Values estimated by a neural network for materials that may not exist (not calculations)

We ran ML-r2SCAN on largely disordered La on amorphous Al2O3 (remark: a learned potential made the glass; this method failed a lab check) and found that its effective work function (EWF) is 3.36 eV. We ran ML-PBEsol on Fe7Ga (I4/mmm, tetragonal) and found that its intrinsic resistivity at 300 K is 23.5 uOhm cm. We ran ML-r2SCAN with HSE06's shift on melt-quenched amorphous Ag–Te–Se (28 at.% Ag, 30 at.% Te and 42 at.% Se) (remark: a learned potential made the glass; this method failed a lab check) and found that its predicted E_Tauc is 0.54 eV. We ran ML-HSE06+SOC on the ZnSeTe (18.75% Te)–MgSSe (50% Se) heterointerface grown on GaAs(001) (remark: this method failed a lab check) and found that its E_c(MgS0.5Se0.5) - E_c(ZnSe0.8125Te0.1875) is 0.40 eV. We ran ML-DD-RSH-CAM on Te on Zn's site in Zn2TeSe (I-42d) (remark: further charges may be stable) and found that its charge-state transition level (0/+) referenced to the VBM is 0.95 eV. When Li replacing Cd (Li_{Cd}) in Cu2CdGeTe2Se2 (Fmm2, orthorhombic) is calculated with ML-HSE06 (remark: further charges may be stable), the charge-state transition level (-/0) referenced to the VBM is 0.04 eV. We ran ML-r2SCAN on melt-quenched amorphous Ge–Te–Se (18 at.% Ge, 36 at.% Te and 46 at.% Se) (remark: a learned potential made the glass) and found that its static relative permittivity is 14.8. We ran ML-r2SCAN+rVV10 with HSE06 band edges on Fm-3m Au(111) on Ibam SiSe2(100) (remark: this method failed a lab check) and found that its electron injection barrier is 0.75 eV. When I4/mcm Hf2Si(001) on Fm-3m PbSe(100) is calculated with ML-r2SCAN+rVV10 with HSE06 band edges (remark: this method failed a lab check), the electron injection barrier is -0.02 eV. When an Ac3GdSe6(21-34) slab (R-3, rhombohedral) is calculated with ML-r2SCAN, the VBM depth below vacuum is 4.82 eV. When Ba2CuZn4In3 (P-4m2, tetragonal) is calculated with ML-r2SCAN, the plasma frequency is 4.29 eV. We ran ML-r2SCAN+rVV10 on LiYF4 (101) covered by Na (110) (remark: this method failed a lab check) and found that its interfacial work of separation is 0.33 J/m2. We ran ML-r2SCAN on a stack with a mixed oxide of titanium (75%) and thallium (25%) between amorphous SiO2 and amorphous HfO2 (remark: a learned potential made the glass; this method failed a lab check; the HfO2 is largely crystalline) and found that its threshold voltage shift is -0.349 V. When Rb and U on each other's sites in Rb2KUO4 (C2/m) (charge: 0) is calculated with ML-r2SCAN+U, the formation energy of a pair of neighbouring anti-site defects is 3.39 eV. We ran ML-r2SCAN+rVV10 on Y4CuTe (P2_1/m, monoclinic) and found that its formation energy is -0.56 eV/atom. When IrPtGe6S2 (P-1, triclinic) is calculated with ML-r2SCAN+D4, the formation energy is -0.29 eV/atom. We ran ML-r2SCAN on melt-quenched amorphous NbTaTiOx (Nb:Ta:Ti = 69:28:3) (remark: a learned potential made the glass) and found that its static relative permittivity is 22.8. We ran an ML model of an optimally tuned hybrid with spin-orbit coupling on CuMgScS3 (R3m, rhombohedral) and found that its predicted energy gap is 2.26 eV. We ran ML-r2SCAN on RbKTiO3 (P2_1/m, monoclinic) and found that its modulus of rigidity (G) is 21.7 GPa. We ran an ML model of a dielectric-dependent hybrid+SOC on PbGeO3/CaZrO3 on Ba0.5Pb0.5TiO3(001) (remark: this method failed a lab check) and found that its E_v(PbGeO3) - E_v(CaZrO3) is 1.07 eV. When ZrRu2Zn3 (P4/mmm) is calculated with ML-r2SCAN, the plasma frequency is 3.85 eV. We ran ML-HSE06 on CoTaTe5 (Cmcm, orthorhombic) and found that its predicted energy gap is 0.00 eV. We ran ML-r2SCAN+rVV10 on ZnF2 (101) (P4_2/mnm)/Zr2Se (010) (Pnnm) (remark: this method failed a lab check) and found that its interfacial work of separation is 2.41 J/m2. We ran ML-r2SCAN on a CaMg3Te4(0 1 0) slab (Pmn2_1, orthorhombic) and found that its surface formation energy is 0.31 J/m2. When monolayer GaS on HfN(100) is calculated with ML-r2SCAN+rVV10, the unrelaxed work of adhesion is 1.91 J/m2. When IrAg2Ga8 (C2/m, monoclinic) is calculated with ML-r2SCAN, the plasma frequency is 4.83 eV. When Mn2Pt5Sn (Pbam) is calculated with ML-r2SCAN, the predicted energy gap is 0.00 eV. When a CoNi3Zn(1 0 -1) slab (P2_1/m, monoclinic) is calculated with ML-r2SCAN, the E_vac − E_F is 4.59 eV. When amorphous B47La36Ni17 oxide is calculated with ML-r2SCAN with HSE06's shift (remark: a learned potential made the glass; this method failed a lab check), the predicted E_Tauc is 5.11 eV. When an Y8CuAg2(3 1 -1) slab (C2/m, monoclinic) is calculated with ML-r2SCAN, the surface formation energy is 1.09 J/m2. We ran ML-r2SCAN on a dilute solid solution of calcium in rhenium (P6_3/mmc, hexagonal) and found that its solution enthalpy referenced to the pure solute element is 3.82 eV. We ran ML-r2SCAN with HSE06 band edges on a Br antisite on the O site (Br_{O}) in BiMoO4Br (P1, triclinic) (optimal growth conditions for forming the defect) (remark: further charges may be stable) and found that its energy of defect formation with the Fermi level at the gap centre is 1.15 eV.